ML-r2SCAN with HSE06 band edges predicts that a film of ErAu on Si (100) (remark: this method failed a lab check; 4f levels left out) has a hole Schottky barrier of 0.95 eV. ML-r2SCAN with HSE06 band edges predicts that a film of ScIn3 on O-terminated diamond (100) (remark: this method failed a lab check) has a hole Schottky barrier of 1.84 eV. ML-r2SCAN with HSE06 band edges gives a film of Ti3SiC2 on SiGe (110) (remark: this method failed a lab check) a hole Schottky barrier of 0.44 eV. ML-r2SCAN with HSE06 band edges gives a film of Pd2B on BeTe (001) (remark: this method failed a lab check) a hole Schottky barrier of 0.65 eV.